Surrogate-model predictions

estimated r²SCAN+rVV10 run on hexagonal SrPd5(0001) deposited on trigonal HfTe2(0001) finished: W_sep = 1.4 J m⁻²
estimated r²SCAN+rVV10 run on Os(0001) on O-ended PdCoO2(0001) (delafossite structure) (remark: this method has passed no lab check, and failed one on pairs that react) finished: W_sep = 3.4 J m⁻²
estimated r²SCAN+rVV10 run on hexagonal Ti(10-11) deposited on monoclinic YTaO4(010) (remark: this method failed a lab check: work of separation) finished: W_sep = 2 J m⁻²
estimated r²SCAN+rVV10 run on cubic ScPt3(111) deposited on rhombohedral PtCoO2(0001) finished: W_sep = 5.4 J m⁻²
estimated r²SCAN+rVV10 run on trigonal Ta2C(01-11) deposited on cubic Rb2Se(110) (remark: this method failed a lab check: work of separation) finished: W_sep = 1.1 J m⁻²
estimated r²SCAN+rVV10 run on Pm-3m YbIn(110) on P63/mmc Ti(10-10) finished: W_sep = 2.8 J m⁻²
estimated r²SCAN+rVV10 run on cubic Pt(100) deposited on cubic V3Sn(110) finished: W_sep = 6.8 J m⁻²
estimated r²SCAN+rVV10 run on tetragonal W5Si3(101) deposited on orthorhombic Mo2C(010) finished: W_sep = 5.5 J m⁻²
estimated r²SCAN+rVV10 run on hexagonal NiSb(10-10) deposited on orthorhombic NbB(001) finished: W_sep = 2.3 J m⁻²
estimated r²SCAN+rVV10 run on P4/mbm V3B2(201) on P6/mmm ThNi2(10-10) finished: W_sep = 4.8 J m⁻²
estimated r²SCAN+rVV10 run on Os(0001) on SiC(11−20) (4H structure) (remark: this method failed its lab check) finished: W_sep = 4.2 J m⁻²
estimated r²SCAN+rVV10 run on Fddd TiGe2(111) on P63/mmc V2AlC(0001) finished: W_sep = 4 J m⁻²
estimated r²SCAN+rVV10 run on rhombohedral SrSn2As2(0001) deposited on cubic Nb3Pt(111) finished: W_sep = 2.5 J m⁻²
estimated r²SCAN+rVV10 run on cubic MgCu2(100) deposited on cubic TaN(100) finished: W_sep = 1.8 J m⁻²
estimated r²SCAN+rVV10 run on rhombohedral KSmS2(10-11) deposited on tetragonal AgGaS2(110) finished: W_sep = 0.5 J m⁻²
estimated r²SCAN+rVV10 run on CoAl(110) on SiC(11−20) (4H structure) (remark: this method failed its lab check) finished: W_sep = 3.1 J m⁻²
estimated r²SCAN+rVV10 run on I-42d ZnSnAs2(100) on P4/nmm BaHfN2(001) finished: W_sep = 1.1 J m⁻²
estimated r²SCAN+rVV10 run on hexagonal RhTe(10-10) deposited on monoclinic Al2O3(100) (remark: this method failed a lab check: work of separation) finished: W_sep = 0.3 J m⁻²
estimated r²SCAN+rVV10 run on cubic CoAl(110) deposited on monoclinic As2Se3(010) (remark: this method failed a lab check: work of separation) finished: W_sep = 1.6 J m⁻²
estimated r²SCAN+rVV10 run on tetragonal NbAs(001) deposited on tetragonal Y2BiO2(101) finished: W_sep = 2.2 J m⁻²
estimated r²SCAN+rVV10 run on monoclinic Pt3Si(110) deposited on hexagonal Ti3Al(10-10) finished: W_sep = 5.1 J m⁻²
estimated r²SCAN+rVV10 run on orthorhombic Cr3C(010) deposited on rhombohedral Th3N4(0001) (remark: this method failed a lab check: work of separation) finished: W_sep = 3.5 J m⁻²
estimated r²SCAN+rVV10 run on hexagonal WC(10-10) deposited on tetragonal CoSn2(110) finished: W_sep = 2.5 J m⁻²
estimated r²SCAN+rVV10 run on I-43m Pd16S7(110) on Pm-3m TmMg(110) finished: W_sep = 3.7 J m⁻²
estimated r²SCAN+rVV10 run on cubic ZrC(100) deposited on tetragonal Th2N2Te(101) (remark: this method failed a lab check: work of separation) finished: W_sep = 1 J m⁻²
estimated r²SCAN+rVV10 run on trigonal Sc2C(0001) deposited on cubic TaIr3(111) finished: W_sep = 4.5 J m⁻²
estimated r²SCAN+rVV10 run on cubic Ac(110) deposited on cubic Ti3InN(110) finished: W_sep = 2.6 J m⁻²
estimated r²SCAN+rVV10 run on Fm-3m HoTe(100) on P6/mmm YGa2(11-20) finished: W_sep = 1.4 J m⁻²
estimated r²SCAN+rVV10 run on tetragonal CuAl2(211) deposited on tetragonal BaHCl(001) (remark: this method failed a lab check: work of separation) finished: W_sep = 0.4 J m⁻²
estimated r²SCAN+rVV10 run on cubic LuPd(110) deposited on monoclinic Nb2O5(111) (remark: this method failed a lab check: work of separation) finished: W_sep = 2.5 J m⁻²
estimated r²SCAN+rVV10 run on hexagonal NiSb(10-11) deposited on tetragonal NbIr(100) finished: W_sep = 3.5 J m⁻²
estimated r²SCAN+rVV10 run on cubic Nb(100) deposited on tetragonal Na4OI2(001) (remark: this method failed a lab check: work of separation) finished: W_sep = 0.5 J m⁻²